Estimates from a network trained on simulations for possibly hypothetical materials (not simulated directly)

Q: What does ML-HSE06 give for a P_{i} center in Ba3Si4P6 (P21/m) (remark: further charges may be stable)?
A: The transition level ε(0/+) measured from the VBM is 0.68 eV.

Task: estimate the ML-r2SCAN with HSE06 band edges result for an O_{i} center in Sr2NiPoO2 (P-3m1) (remark: further charges may be stable).
Answer: transition level ε(0/+) measured from the VBM 0.04 eV

Task: estimate the ML-DD-RSH-CAM result for a Ni_{Pb} center in lead nickelate (PbNiO3) (P4mm) (remark: further charges may be stable).
Answer: transition level ε(0/+) measured from the VBM 0.58 eV

Task: estimate the ML-r2SCAN with HSE06 band edges result for a H_{i} center in Lu(SeO3)I (P21/m) (remark: further charges may be stable).
Answer: transition level ε(0/+) measured from the VBM 2.03 eV

Task: estimate the ML-r2SCAN with HSE06 band edges result for interstitial S in KBa4AuS4 (I4/mmm) (remark: further charges may be stable).
Answer: transition level ε(0/+) measured from the VBM 0.26 eV

Task: estimate the ML-HSE06 result for a V_{Zn} center in ordered Mg0.5Zn0.5As (Pca21) (remark: further charges may be stable).
Answer: transition level ε(0/+) measured from the VBM 0.10 eV

Task: estimate the ML-HSE06 result for a H_{i} center in ordered ZrSe0.5S1.5 (C2/m) (remark: further charges may be stable).
Answer: transition level ε(0/+) measured from the VBM 1.34 eV

Q: What does ML-DD-RSH-CAM give for a V_{O} center in K4TaNb3O12 (R3) (remark: further charges may be stable)?
A: The transition level ε(0/+) measured from the VBM is 4.96 eV.

Task: estimate the ML-DD-RSH-CAM result for F vacancy in Pd(HF2)F4 (C2/c) (remark: further charges may be stable).
Answer: transition level ε(0/+) measured from the VBM 1.97 eV

Q: What does ML-r2SCAN with HSE06 band edges give for S on F's site in SrLa2Hg4SeF14 (C2/m) (remark: further charges may be stable)?
A: The transition level ε(0/+) measured from the VBM is 1.38 eV.

Q: What does ML-HSE06 give for an As_{i} center in ordered SrSb0.125As0.875 (F-43m) (remark: further charges may be stable)?
A: The transition level ε(0/+) measured from the VBM is 0.52 eV.

Task: estimate the ML-HSE06 result for Sm on Al's site in SrAl12O19 (P63/mmc) (remark: further charges may be stable; 4f levels left out).
Answer: transition level ε(0/+) measured from the VBM 0.72 eV

Task: estimate the ML-r2SCAN+rVV10 with HSE06 band edges result for a P_{In} center in K6InP3 (P1) (remark: further charges may be stable).
Answer: transition level ε(0/+) measured from the VBM 0.71 eV

Task: estimate the ML-r2SCAN+rVV10 with HSE06 band edges result for Dy on Ag's site in AgCuZnSiTe4 (I-4) (remark: further charges may be stable; 4f levels left out).
Answer: transition level ε(0/+) measured from the VBM 0.70 eV

Q: What does ML-HSE06 give for a V_{N} center in magnesium silicon nitride (MgSiN2) (Pna21) (remark: further charges may be stable)?
A: The transition level ε(0/+) measured from the VBM is 3.76 eV.

Q: What does ML-HSE06 give for a Fe_{Pb} center in fluorite-type lead dioxide (remark: further charges may be stable)?
A: The transition level ε(0/+) measured from the VBM is 0.29 eV.

Task: estimate the ML-r2SCAN+rVV10 with HSE06 band edges result for an O_{As} center in GeSi2As3 (C2/m) (remark: further charges may be stable).
Answer: transition level ε(0/+) measured from the VBM 0.26 eV

Q: What does ML-r2SCAN with HSE06 band edges give for a B_{i} center in Ag3BP2 (P21/c) (remark: further charges may be stable)?
A: The transition level ε(0/+) measured from the VBM is 0.51 eV.

Q: What does ML-r2SCAN with HSE06 band edges give for interstitial Cu in SiC (P3m1) (remark: further charges may be stable)?
A: The transition level ε(0/+) measured from the VBM is 2.69 eV.

Task: estimate the ML-DD-RSH-CAM result for a Fe_{Ni} center in Ni6SrZr(BO3)6 (R-3) (remark: further charges may be stable).
Answer: transition level ε(0/+) measured from the VBM 3.91 eV

Task: estimate the ML-HSE06 result for C on O's site in Mg2SiO4 (P4122) (remark: further charges may be stable).
Answer: transition level ε(0/+) measured from the VBM 2.94 eV

Task: estimate the ML-r2SCAN+rVV10 with HSE06 band edges result for a Se_{Cl} center in rubidium cadmium chloride (RbCdCl3) (Pnma) (remark: further charges may be stable).
Answer: transition level ε(0/+) measured from the VBM 1.79 eV

Task: estimate the ML-r2SCAN with HSE06 band edges result for a Si_{Ga} center in ordered Ga0.25Al0.75P (P-43m) (remark: further charges may be stable).
Answer: transition level ε(0/+) measured from the VBM 2.22 eV

Q: What does ML-HSE06 give for F on Te's site in SrTe (Fm-3m) (remark: further charges may be stable)?
A: The transition level ε(0/+) measured from the VBM is 2.34 eV.